Task: estimate the ML-r2SCAN+rVV10 result for Ba4Ge3MoAs2Rh4 (C2221).
Answer: ΔH_f -0.80 eV/atom

Task: estimate the ML-DFT (r2SCAN) result for the V-Ga-Fe-Co compound V6Ga3Fe18Co8 (Cmcm).
Answer: plasma energy ħω_p 2.68 eV